Crystal	Space group	Functional	Remark	Estimated direct-gap volume deformation potential a_V [eV]
Ca3InRhO6	R-3c	ML-DFT (r2SCAN)	-	-4.17
monoclinic C10H12N8Se2Zn	C2/c	ML-r²SCAN+rVV10	-	0.68
tetragonal ZrOS	P4/nmm	ML-DFT (r2SCAN)	-	2.72
Cd2FeV3(AsO4)6	P1	ML-r²SCAN+U	-	0.37
triclinic Mg7H4Ta6Se24	P-1	ML-DFT (r2SCAN)	-	1.34
rhombohedral Hg5Rb3K2As15O30	R3	ML-DFT (r2SCAN)	-	0.00
monoclinic Be2Ge2As3P	C2	ML-DFT (r2SCAN)	-	1.52
Sm3YIn4S4O8	P1	ML-DFT (r2SCAN)	4f levels left out	-4.56
Ca3SiN3H	C2/c	ML-DFT (r2SCAN)	-	-1.09
monoclinic TlSeH	P21/m	ML-r²SCAN+rVV10	-	2.23
monoclinic NiHo2Y2La2S10	C2/c	ML-DFT (r2SCAN)	4f levels left out	2.14
monoclinic CrV2O8	C2/m	ML-DFT (r2SCAN)	-	0.01